Estimated by a model fitted to DFT

crystal & functional & remark & result \\
\hline
Sr(111) on GeO2(110) (rutile structure) & ML-estimated r²SCAN+rVV10 & this method failed a lab check: a work of adhesion's change between two substrates & separation work 2.36 J/m2 \\
SmRh(100) [Pm-3m]/Mn2Au(001) [I4/mmm] junction & ML-estimated r²SCAN+rVV10 & - & ideal work of separation (W_sep) 3.59 J/m2 \\
Hf2Si(001) [I4/mcm]/AcOBr(001) [P4/nmm] junction & ML-estimated r²SCAN+rVV10 & this method failed a lab check: work of separation & ideal work of separation (W_sep) 0.73 J/m2 \\
ZrW2(110) [Fd-3m]/SrRuO3(010) [Pnma] junction & ML-estimated r²SCAN+rVV10 & - & ideal work of separation (W_sep) 4.77 J/m2 \\